ML-HSE06 + SOC gives the InAs/AlSb₀.₇₅As₀.₂₅ heterojunction on In₀.₂₅Al₀.₇₅Sb(001) (remark: this method failed a lab check) a VBM of InAs relative to AlAs₀.₂₅Sb₀.₇₅ of -0.1 eV.
ML-r2SCAN+rVV10 predicts that a (310)-oriented surface of Y₆RhTe₅ [C2/m] has a WF of 3.3 eV.
ML-r2SCAN+rVV10 predicts that amorphous Si65Ca25Al6Sr4 oxynitride with 46% N (remark: a learned potential made the glass) has a formation energy E_f of -2.2 eV atom⁻¹.
ML-r2SCAN+rVV10 predicts that a-Si₀.₅₄Al₀.₃Ti₀.₁₆O₁.₈₅ (remark: a learned potential made the glass) has a formation energy E_f of -3.1 eV atom⁻¹.
ML-r2SCAN+U predicts that a (111)-oriented surface of chromium(IV) fluoride (CrF₄) [C2/c] (from the bulk band edges) has an IP of 9.6 eV.
ML-DFT (r2SCAN) gives PuB₈TeRu₂ [C2/c] a bare plasma frequency ωpl of 1.4 eV.
ML-r2SCAN+rVV10 predicts that a-La₀.₇₇Si₀.₂₃O₁.₆₁₅ (remark: a learned potential made the glass) has a density of 5.6 g/cm^3.
ML-r2SCAN+rVV10 with HSE06 band edges predicts that Ag_As in silver tetrathioarsenate (Ag₃AsS₄) [I-42m] (remark: further charges may be stable) has a trap level Et − Ev (0/-) of 0.8 eV.
ML-hybrid DFT (HSE06) predicts that V_Si in CaGa₂Si₂O₈ [C2/c] (remark: further charges may be stable) has a trap level Et − Ev (+/0) of 2.3 eV.
ML-DFT (r2SCAN) gives Li₃B₇O₁₂ [P-1] a hole eff. mass of 11 mₑ.
ML-r2SCAN+rVV10 gives a-SiMgOxNy (Si:Mg = 87:13, O:N = 93:7) (remark: a learned potential made the glass) a modulus of elasticity in tension of 82 GPa.
ML-DFT (r2SCAN) gives RuCuZn6 [Cmmm] an intrinsic resistivity at 300 K of 20 μΩ·cm.
ML-r2SCAN+rVV10 gives a-Zr₀.₅₁Ti₀.₂₄Ta₀.₁₅Al₀.₁O₂.₀₂₅ (remark: a learned potential made the glass) a formation energy E_f of -3.4 eV atom⁻¹.
ML-r2SCAN+rVV10 predicts that amorphous Hf60Ti40 oxide (remark: a learned potential made the glass) has a modulus of elasticity in tension of 139 GPa.
an ML model of the study of a defect (r2SCAN, against HSE06's band edges) predicts that Kᵢ in Mg₃Al₂N₄ [C2/c] (remark: further charges may be stable) has a mid-gap defect formation energy in the most favourable chemical-potential limit of 6.2 eV.
ML-hybrid DFT (HSE06) gives a (103)-oriented surface of Sr₂PtO₃ [Immm] (from the bulk band edges) an IP of 4.5 eV.
ML-DFT (r2SCAN) gives Sb₂OsO₆ [P6/mmm] (remark: without LO-TO splitting) a maximum zone-center phonon frequency (no LO-TO splitting) of 725 cm^-1.
ML-hybrid DFT (HSE06) gives SrMgTeSe [P6₃mc] a predicted bandgap of 2.8 eV.
ML-r2SCAN+rVV10 predicts that Re(0001) on Ti-ended CaTiO3(010) (orthorhombic perovskite structure) (remark: this method failed a lab check) has a work of separation (WoS) of 1.8 J m⁻².
ML-hybrid DFT (HSE06) predicts that K2Pd(CN)4Cl2 [P31m] has a predicted bandgap of 4.1 eV.
ML-r2SCAN with HSE06 band edges gives V_Al in SnAl₄O₇ [Pmn2₁] (in the growth that favours it most) (remark: further charges may be stable) a defect formation energy at mid-gap of 4.6 eV.
ML-r2SCAN+rVV10 predicts that C₇H₁₀CuN₂O₆ [P2₁/c] (remark: without LO-TO splitting) has a maximum zone-center phonon frequency (no LO-TO splitting) of 3474 cm^-1.
ML-DFT (r2SCAN) gives a-Al₀.₆₈Ti₀.₂₇Ta₀.₀₅O₁.₆₈₅ (remark: a learned potential made the glass) a total dielectric constant (electronic + ionic) of 13.
ML-DFT (r2SCAN) predicts that Cu₂Mg₂O₃ [C2/m] (at 300 K) has an isotope-pure lattice thermal conductivity (LTC) of 15 W/mK.